Estimated by a model fitted to DFT

film of orthorhombic PtGe₂(010) on orthorhombic Sr₃Sn₂O₇(100) | surrogate r2SCAN+rVV10 (remark: this method failed a lab check: work of separation) | work per unit area to separate the interface into two free surfaces: 0.85 J/m²
Cmcm TiSi2(001) on C2/m HgCdO2(11-1) | surrogate r2SCAN+rVV10 (remark: this method failed a lab check: work of separation) | work per unit area to separate the interface into two free surfaces: 2.01 J/m²
film of tetragonal Ca₄As₂O(001) on cubic Tl₂PtCl₆(100) | surrogate r2SCAN+rVV10 | work per unit area to separate the interface into two free surfaces: 0.48 J/m²
film of hexagonal NbSi₂(0001) on trigonal Ta₂C(011̄1) | surrogate r2SCAN+rVV10 | work per unit area to separate the interface into two free surfaces: 3.88 J/m²
film of cubic LaMg(100) on δ-Ni₂Si(100) | surrogate r2SCAN+rVV10 | work per unit area to separate the interface into two free surfaces: 3.33 J/m²
In(101) on Ta-ended TaN(0001) (ε-TaN structure) | surrogate r2SCAN+rVV10 (remark: this method has passed no lab check, and failed one on pairs that react) | reversible work per unit area to separate the interface into two free surfaces: 3.48 J/m²
ZrO₂(001) (baddeleyite type)/Be(0001) interface | surrogate r2SCAN+rVV10 (remark: this method failed a lab check: a work of adhesion's change between two substrates) | reversible work per unit area to separate the interface into two free surfaces: 1.56 J/m²
P6/mmm NbAu2(11-20) on Fm-3m Yb(100) | surrogate r2SCAN+rVV10 | work per unit area to separate the interface into two free surfaces: 2.94 J/m²
Pnma La2TiO5(001) on F-43m ZnTe(110) | surrogate r2SCAN+rVV10 | work per unit area to separate the interface into two free surfaces: 0.58 J/m²
film of cubic RuAl(110) on C15 PrMg₂(100) | surrogate r2SCAN+rVV10 | work per unit area to separate the interface into two free surfaces: 3.03 J/m²
film of tetragonal TiH₂(112) on cubic HfRu(100) | surrogate r2SCAN+rVV10 | work per unit area to separate the interface into two free surfaces: 3.36 J/m²
film of hexagonal Ho(101̄0) on B2 TiTc(100) | surrogate r2SCAN+rVV10 | work per unit area to separate the interface into two free surfaces: 4.06 J/m²
orthorhombic perovskite-type LaGaO₃(100)/Au(111) interface | surrogate r2SCAN+rVV10 (remark: this method failed a lab check: a work of adhesion's change between two substrates) | reversible work per unit area to separate the interface into two free surfaces: 0.83 J/m²
P6/mmm YbSi2(10-11) on I-42d CuGaSe2(110) | surrogate r2SCAN+rVV10 (remark: this method failed a lab check: work of separation) | work per unit area to separate the interface into two free surfaces: 1.21 J/m²
trigonal boria-type B₂O₃(011̄1)/Bi(0001) interface | surrogate r2SCAN+rVV10 (remark: this method failed a lab check: a work of adhesion's change between two substrates) | reversible work per unit area to separate the interface into two free surfaces: 0.2 J/m²
film of tetragonal TiGa₃(112) on fcc Pd(110) | surrogate r2SCAN+rVV10 | work per unit area to separate the interface into two free surfaces: 3.95 J/m²
Fddd Ag2SO4(001) on Pnma LaInO3(110) | surrogate r2SCAN+rVV10 | work per unit area to separate the interface into two free surfaces: 1.04 J/m²
film of hexagonal Sc₅Ge₃(0001) on cubic K₂PdCl₆(111) | surrogate r2SCAN+rVV10 (remark: this method failed a lab check: work of separation) | work per unit area to separate the interface into two free surfaces: 2.85 J/m²
film of A-type Nd₂O₃(0001) on hexagonal Si₃N₄(0001) | surrogate r2SCAN+rVV10 | work per unit area to separate the interface into two free surfaces: 2.96 J/m²
film of hexagonal Pd₂Si(0001) on hexagonal LiPd(101̄1) | surrogate r2SCAN+rVV10 | work per unit area to separate the interface into two free surfaces: 2.62 J/m²
CrB-type VB(101)/CuAu(101) interface | surrogate r2SCAN+rVV10 (remark: this method has passed no lab check, and failed one on pairs that react) | reversible work per unit area to separate the interface into two free surfaces: 3.13 J/m²
P4/mcc NbTe4(100) on R-3m CdCl2(0001) | surrogate r2SCAN+rVV10 (remark: this method failed a lab check: work of separation) | work per unit area to separate the interface into two free surfaces: 0.21 J/m²
film of tetragonal SnO₂(110) on cubic RbCl(110) | surrogate r2SCAN+rVV10 | work per unit area to separate the interface into two free surfaces: 0.83 J/m²
Fm-3m CaF2(111) on R-3m NaYS2(10-11) | surrogate r2SCAN+rVV10 | work per unit area to separate the interface into two free surfaces: 0.72 J/m²